ML-r²SCAN predicts that a pair of Nb_Sc and Sc_Nb antisite defects in ScNb$_{2}$O$_{6}$ (P2$_{1}$/c) (charge: 0) has an energy to exchange two nearby atoms of -0.32 eV. an ML model of a dielectric-dependent hybrid + spin-orbit coupling gives BaHf0.75Ge0.25O3/LaScO3 on KTaO3(001) (remark: this method failed a lab check) a hole barrier from the first layer into the second of -0.40 eV. ML-HSE06 + spin-orbit coupling predicts that the interface of Al$_{0.125}$Ga$_{0.875}$As$_{0.5625}$P$_{0.4375}$ with gallium arsenide, coherently strained to (110)-oriented Ge (remark: this method failed a lab check) has an electron barrier from the first layer into the second of -0.22 eV. ML-r2SCAN+rVV10 predicts that monolayer antimonene supported on tantalum nitride (100) has a unrelaxed work of separation of 2.28 J/m². ML-r2SCAN+rVV10 gives CoAlS (I-43m) a mean lattice thermal conductivity with one isotope of each element at 300 K by the Boltzmann equation in r2SCAN of 16.0 W/(m K). ML-r²SCAN gives Mn7Ru6 (C2) an estimated band gap of 0.00 eV. ML-r2SCAN+rVV10 with HSE06 band edges predicts that sodium (110) on a hafnium silicate (100) (zircon type) substrate has an electron barrier of 1.62 eV. ML-r²SCAN predicts that CaSc$_{2}$SiO$_{6}$ (P2$_{1}$2$_{1}$2$_{1}$) has an estimated band gap of 4.97 eV. ML-r²SCAN gives the (001) BaY$_{2}$Co$_{2}$CeO$_{8}$ surface (P4/mmm) an ionization energy of 2.59 eV. ML-HSE predicts that Cr$_{15}$In$_{3}$Ga$_{2}$Hg$_{10}$S$_{40}$ (P-1) has an electronic permittivity of 7.91. ML-r²SCAN gives a neutral N vacancy ($\mathrm{V_{N}}$) in Ca$_{3}$IrN$_{3}$ (Cmcm) (N-rich) a formation energy of 1.51 eV. ML-r2SCAN with hybrid band edges gives amorphous Si$_{x}$Ti$_{1-x}$O$_{2}$ (x = 0.6) on InGaAs$_{2}$ (remark: a learned potential made the glass; this method failed a lab check) an electron barrier of 2.52 eV.